Estimated by a model fitted to DFT

ML-r2SCAN+rVV10 run on cubic V3Sb(110) deposited on cubic GaAs(110) (remark: this method failed a lab check: work of separation) finished: W_sep = 3.62 J/m^2
ML-r2SCAN+rVV10 run on hexagonal Tb(0001) deposited on rhombohedral RbLaS2(0001) (remark: this method failed a lab check: work of separation) finished: W_sep = 0.01 J/m^2
ML-r2SCAN+rVV10 run on hexagonal MoN(10-10) deposited on tetragonal Sr2Nb5O9(001) finished: W_sep = 2.01 J/m^2
ML-r2SCAN+rVV10 run on tetragonal TaO2(110) deposited on hexagonal Sr(10-10) finished: W_sep = 1.88 J/m^2
ML-r2SCAN+rVV10 run on orthorhombic Y4C5(010) deposited on tetragonal Fe2B(101) finished: W_sep = 3.3 J/m^2
ML-r2SCAN+rVV10 run on hexagonal Ti2GaN(0001) deposited on hexagonal BeO(0001)A (remark: this method failed a lab check: work of separation) finished: W_sep = 3.34 J/m^2
ML-r2SCAN+rVV10 run on tetragonal Y2BiO2(101) deposited on hexagonal Ti2GaN(0001) finished: W_sep = 2.33 J/m^2
ML-r2SCAN+rVV10 run on Pm-3m CuAu3(110) on P63/mmc AuSn(10-11) finished: W_sep = 1.97 J/m^2
ML-r2SCAN+rVV10 run on Fm-3m LaTe(100) on Pnnm CaCl2(100) (remark: this method failed a lab check: work of separation) finished: W_sep = 0.32 J/m^2
ML-r2SCAN+rVV10 run on P63/mmc Cr2AlC(0001) on Pna21 CdP2(010) (remark: this method failed a lab check: work of separation) finished: W_sep = 2.84 J/m^2
ML-r2SCAN+rVV10 run on cubic FeCo(110) deposited on tetragonal Co2B(101) finished: W_sep = 4.21 J/m^2
ML-r2SCAN+rVV10 run on tetragonal MgSb2O6(001) deposited on monoclinic ZrS3(001) finished: W_sep = 0.3 J/m^2
ML-r2SCAN+rVV10 run on hexagonal Co(0001) deposited on cubic Li(100) finished: W_sep = 2.15 J/m^2
ML-r2SCAN+rVV10 run on monoclinic HfTe3(001) deposited on tetragonal BaTiO3(210) (remark: this method failed a lab check: work of separation) finished: W_sep = 0.5 J/m^2
ML-r2SCAN+rVV10 run on cubic Co(100) deposited on cubic Cu3VS4(100) (remark: this method failed a lab check: work of separation) finished: W_sep = 1.84 J/m^2
ML-r2SCAN+rVV10 run on Pa-3 ZnSe2(100) on P42/mnm FeGa3(001) finished: W_sep = 2.35 J/m^2
ML-r2SCAN+rVV10 run on trigonal Ta2N(10-10) deposited on cubic Cu3NbS4(110) (remark: this method failed a lab check: work of separation) finished: W_sep = 1.83 J/m^2
ML-r2SCAN+rVV10 run on hexagonal Ni3N(0001) deposited on cubic HoTl(111) finished: W_sep = 3.26 J/m^2
ML-r2SCAN+rVV10 run on Fd-3m LuRh2(100) on I4/mmm Y2BiO2(101) finished: W_sep = 2.44 J/m^2
ML-r2SCAN+rVV10 run on rhombohedral RbNdS2(10-14) deposited on cubic GaSb(110) finished: W_sep = 0.43 J/m^2
ML-r2SCAN+rVV10 run on orthorhombic HfSi(001) deposited on orthorhombic SrZnO2(100) (remark: this method failed a lab check: work of separation) finished: W_sep = 1.06 J/m^2
ML-r2SCAN+rVV10 run on TaN(10-11) [P-6m2] deposited on cubic Co2FeAl(110) finished: W_sep = 4.19 J/m^2
ML-r2SCAN+rVV10 run on Fd-3m HfW2(111) on Pm-3m NdHg(110) finished: W_sep = 3.31 J/m^2
ML-r2SCAN+rVV10 run on tetragonal MnF2(100) deposited on cubic PbTe(100) finished: W_sep = 0.31 J/m^2
ML-r2SCAN+rVV10 run on Pm-3m YPt3(100) on Fm-3m Co2FeAl(110) finished: W_sep = 4.08 J/m^2
ML-r2SCAN+rVV10 run on tetragonal BaMoO4(112) deposited on orthorhombic Ca3Ti2O7(100) finished: W_sep = 0.92 J/m^2
ML-r2SCAN+rVV10 run on P63/mcm Nb5N6(10-12) on Pmmn Cu3Sn(100) finished: W_sep = 1.81 J/m^2
ML-r2SCAN+rVV10 run on Pm-3m TiIr3(100) on Fm-3m Li2S(110) (remark: this method failed a lab check: work of separation) finished: W_sep = 1.74 J/m^2
ML-r2SCAN+rVV10 run on cubic Rh2P(110) deposited on hexagonal Ti3Al(0001) finished: W_sep = 4.33 J/m^2
ML-r2SCAN+rVV10 run on P4/mmm FePt(001) on Fm-3m Au(110) finished: W_sep = 3.53 J/m^2
ML-r2SCAN+rVV10 run on interface between Hf(0001) and HfO2(001) (tetragonal zirconia structure) (remark: this method failed a lab check: a work of adhesion's change between two substrates) finished: W_sep = 2.42 J/m^2
ML-r2SCAN+rVV10 run on Fd-3m YPt2(100) on Fd-3m LaRh2(100) finished: W_sep = 4.34 J/m^2